Compound	Space group	System	Theory	Remark	Result
a-Ga-O-N (N/(N+O) = 0.17)	-	-	ML-r²SCAN	a learned potential made the glass	per-atom formation energy -2.0 eV/atom
La$_2$CuInS$_5$	Pnma, #62	neutral S vacancy, S-rich chemical potentials	ML-HSE	-	energy of formation 2.6 eV
a-Si–As–Se (15 at.% Si, 37 at.% As and 48 at.% Se)	-	-	ML-r²SCAN+rVV10	a learned potential made the glass	mass density (ρ) 3.9 g/cc
amorphous Zr61Lu39 oxynitride with 50% N	-	-	ML-r²SCAN+rVV10	a learned potential made the glass	Young's modulus E 134 GPa
NiAg$_3$Bi$_4$S$_{13}$	P$\bar{1}$, #2	-	ML-r²SCAN	-	direction-averaged coefficient of linear thermal expansion (CLTE) at room temperature 15 10⁻⁶/K
Rb$_4$Fe$_2$S$_5$	P4mm, #99	(001) slab, from the bulk band edges	ML-r²SCAN+U	-	ionization energy 3.4 eV
RuNi$_2$Pt$_6$	P$\bar{1}$, #2	-	ML-r²SCAN	-	free-carrier plasma frequency 4.0 eV
crystalline CuMg on amorphous HfSiO4	-	-	ML-r²SCAN	a learned potential made the glass	unrelaxed W$_{ad}$ 1.6 J/m2